Machine-learning estimates for real and hypothetical materials.

At the ML-r2SCAN level, Nb4V12N2O9 [I4/mmm, #139] shows an electrical resistivity at 300 K of 48 micro-ohm cm.